interface of In<sub>0.5625</sub>Al<sub>0.1875</sub>Ga<sub>0.25</sub>As with GaSb<sub>0.3125</sub>P<sub>0.6875</sub>, (001) orientation, at the in-plane lattice constant of Si<sub>0.5</sub>Ge<sub>0.5</sub> / ML-HSE06 with spin–orbit coupling (remark: this method failed a lab check) / valence band offset of In<sub>0.5625</sub>Al<sub>0.1875</sub>Ga<sub>0.25</sub>As with respect to GaP<sub>0.6875</sub>Sb<sub>0.3125</sub>: -0.09 eV
interface of In<sub>0.625</sub>Al<sub>0.375</sub>As<sub>0.6875</sub>Sb<sub>0.3125</sub> with InP, (001) orientation, at the in-plane lattice constant of InAs / ML-HSE06 with spin–orbit coupling (remark: this method failed a lab check) / valence band offset of In<sub>0.625</sub>Al<sub>0.375</sub>As<sub>0.6875</sub>Sb<sub>0.3125</sub> with respect to InP: 0.38 eV
interface of Ga<sub>0.875</sub>In<sub>0.125</sub>As with ZnSe<sub>0.8125</sub>S<sub>0.1875</sub>, (001) orientation, at the in-plane lattice constant of Zn<sub>0.6875</sub>Cd<sub>0.3125</sub>S / ML-HSE06 with spin–orbit coupling (remark: this method failed a lab check) / valence band offset of In<sub>0.125</sub>Ga<sub>0.875</sub>As with respect to ZnS<sub>0.1875</sub>Se<sub>0.8125</sub>: 1.12 eV
In0.125Al0.875As/InAs0.25P0.75 on InP(001) / ML-HSE06 with spin–orbit coupling (remark: this method failed a lab check) / valence band offset of In<sub>0.125</sub>Al<sub>0.875</sub>As with respect to InAs<sub>0.25</sub>P<sub>0.75</sub>: -0.05 eV
interface of AlAs with Ga<sub>0.875</sub>In<sub>0.125</sub>As, (001) orientation, at the in-plane lattice constant of In<sub>0.125</sub>Al<sub>0.875</sub>As / ML-HSE06 with spin–orbit coupling (remark: this method failed a lab check) / valence band offset of AlAs with respect to In<sub>0.125</sub>Ga<sub>0.875</sub>As: -0.58 eV
In0.6875Al0.3125P0.625Sb0.375/InAs on InAs(001) / ML-HSE06 with spin–orbit coupling (remark: this method failed a lab check) / valence band offset of In<sub>0.6875</sub>Al<sub>0.3125</sub>P<sub>0.625</sub>Sb<sub>0.375</sub> with respect to InAs: 0.11 eV
interface of In<sub>0.5</sub>Ga<sub>0.5</sub>As<sub>0.5</sub>P<sub>0.5</sub> with ZnSe<sub>0.125</sub>S<sub>0.875</sub>, (001) orientation, at the in-plane lattice constant of GaAs / ML-HSE06 with spin–orbit coupling (remark: this method failed a lab check) / valence band offset of In<sub>0.5</sub>Ga<sub>0.5</sub>As<sub>0.5</sub>P<sub>0.5</sub> with respect to ZnS<sub>0.875</sub>Se<sub>0.125</sub>: 1.10 eV
interface of AlAs with ZnSe<sub>0.6875</sub>S<sub>0.3125</sub>, (001) orientation, at the in-plane lattice constant of GaAs<sub>0.125</sub>P<sub>0.875</sub> / ML-HSE06 with spin–orbit coupling (remark: this method failed a lab check) / valence band offset of AlAs with respect to ZnS<sub>0.3125</sub>Se<sub>0.6875</sub>: 0.68 eV
interface of GaAs with In<sub>0.25</sub>Al<sub>0.75</sub>As<sub>0.8125</sub>Sb<sub>0.1875</sub>, (001) orientation, at the in-plane lattice constant of InP / ML-HSE06 with spin–orbit coupling (remark: this method failed a lab check) / valence band offset of GaAs with respect to In<sub>0.25</sub>Al<sub>0.75</sub>As<sub>0.8125</sub>Sb<sub>0.1875</sub>: 0.33 eV
interface of In<sub>0.625</sub>Ga<sub>0.375</sub>As<sub>0.5</sub>P<sub>0.5</sub> with Al<sub>0.875</sub>Ga<sub>0.125</sub>As<sub>0.875</sub>P<sub>0.125</sub>, (001) orientation, at the in-plane lattice constant of InP / ML-HSE06 with spin–orbit coupling (remark: this method failed a lab check) / valence band offset of In<sub>0.625</sub>Ga<sub>0.375</sub>As<sub>0.5</sub>P<sub>0.5</sub> with respect to Al<sub>0.875</sub>Ga<sub>0.125</sub>As<sub>0.875</sub>P<sub>0.125</sub>: 0.16 eV
Al0.125Ga0.875As/Al0.375Ga0.625As0.75P0.25 on GaAs(110) / ML-HSE06 with spin–orbit coupling (remark: this method failed a lab check) / valence band offset of Al<sub>0.125</sub>Ga<sub>0.875</sub>As with respect to Al<sub>0.375</sub>Ga<sub>0.625</sub>As<sub>0.75</sub>P<sub>0.25</sub>: 0.23 eV
In0.5Al0.5As/In0.125Al0.6875Ga0.1875Sb on InAs(001) / ML-HSE06 with spin–orbit coupling (remark: this method failed a lab check) / valence band offset of In<sub>0.5</sub>Al<sub>0.5</sub>As with respect to In<sub>0.125</sub>Al<sub>0.6875</sub>Ga<sub>0.1875</sub>Sb: -0.54 eV